- amorphous As79Hf21 oxide: ML-r2SCAN+rVV10 (remark: a learned potential made the glass) Young's modulus 55 GPa